- YSc2Zr3N6 [C2/m]: ML-DFT (r2SCAN) estimated band gap 0.0 eV
- Y9Ga4CN9 [P-3m1]: ML-DFT (r2SCAN) estimated band gap 0.0 eV